Estimates, from a fitted model

Columns: ML-estimated band-gap energy [electron volts]; ML-estimated thermal conductivity κ [W/(m K)]
Ga1.7Sb0.3Se0.15, 0.72 4.8
Na7Ag5O6, 2.23 2.7
KMnCO3F, 5.52 1.9
Mo0.95W0.05Se2, 1.47 28
Ca4Ti3IrO12, 1.44 2.2
O25Sb3Ta6V, 3.47 2.6
Mn0.4Bi1.6Te2S, 0.17 0.78
Mg10GeFe6O18Cl6, 2.33 5.5
Mg2SbInS5, 2.15 1.3
Bi2S2.4Se0.6, 0.89 0.77
YV2BiS8, 1.08 1.1
ZnN4Cl2O6, 3.38 1.5
Sb1.97Cr0.03S3, 1.59 1.2
Lu0.88Pr0.12PO4, 8.36 6.0
Sr2NaInB4O10, 4.46 1.9
PbS0.4Te0.6, 0.31 1.2
Cr2Fe3Sb6Se15, 0.53 1.0
rubidium tribromide (RbBr3), 2.44 0.45
Lu4Se3O4, 1.83 3.3
Sr0.4Zn0.6PS3, 3.44 1.0
BaZnSeO, 3.33 2.0
TeHg0.9Cd0.1, 0.15 0.9
Gd4InSbS9, 2.11 0.71
MnSb2MoO7, 2.29 1.7